Machine-learning estimates for possibly hypothetical materials

Hf<sub>15</sub>Co<sub>19</sub>Sb<sub>4</sub>Rh<sub>2</sub> (Fmm2) by ML-r2SCAN => plasma frequency 1.79 eV
Au<sub>2</sub>Pd<sub>10</sub>In<sub>9</sub>Mg (P-4m2) by ML-r2SCAN => plasma frequency 6.70 eV
Zn35FeO36 (P3m1) by ML-r2SCAN => plasma frequency 0.93 eV
In<sub>4</sub>MoTi (F-43m) by ML-r2SCAN => plasma frequency 2.19 eV
AlBaIrMg (F-43m) by ML-r2SCAN => plasma frequency 4.20 eV
Th3P4-type La<sub>3</sub>S<sub>4</sub> by ML-r²SCAN+rVV10 => plasma frequency 2.12 eV
TiGe<sub>2</sub>BPd<sub>6</sub>Rh<sub>3</sub> (P4mm) by ML-r2SCAN => plasma frequency 2.89 eV
TbBeGeH (P4/nmm) by ML-r2SCAN => plasma frequency 1.77 eV